Surrogate-model predictions (not calculations):

Calculations on NiSnF6 (P-31c) (at 300 K) with ML-r2SCAN+U yield a C_V per unit volume of 2.74 MJ/(m³ K).
With ML-r2SCAN meta-GGA, we obtain for Ho3AgSiO7 (P6_3) (at 300 K) a C_V per unit volume of 2.53 MJ/(m³ K).
With ML-r2SCAN+rVV10, we obtain for AgCoS2 (R-3m) (at 300 K) a C_V per unit volume of 2.08 MJ/(m³ K).
With ML-r2SCAN+rVV10, we obtain for GeS2 (I-42d) (at 300 K) a C_V per unit volume of 1.53 MJ/(m³ K).
With ML-r2SCAN meta-GGA, we obtain for AgGaSi3O8 (P-1) (at 300 K) a C_V per unit volume of 2.03 MJ/(m³ K).
With ML-r2SCAN+U, we obtain for AsCo2SmP2O10 (P21/m) (at 300 K) a C_V per unit volume of 2.43 MJ/(m³ K).
Calculations on SnTeS (P3m1) (at 300 K) with ML-r2SCAN+rVV10 yield a C_V per unit volume of 1.42 MJ/(m³ K).
With ML-r2SCAN+U, we obtain for MgSnF6 (C2) (at 300 K) a C_V per unit volume of 2.62 MJ/(m³ K).
Calculations on LaGeF7 (P2_1/c) (at 300 K) with ML-r2SCAN meta-GGA yield a C_V per unit volume of 2.36 MJ/(m³ K).
With ML-r2SCAN meta-GGA, we obtain for LiGaSiF6 (P312) (at 300 K) a C_V per unit volume of 2.37 MJ/(m³ K).
With ML-r2SCAN+rVV10, we obtain for Cd2Ca2BiSbO (P-1) (at 300 K) a C_V per unit volume of 1.59 MJ/(m³ K).
With ML-r2SCAN+U, we obtain for TeH14O9 (I4_1/amd) (at 300 K) a C_V per unit volume of 2.14 MJ/(m³ K).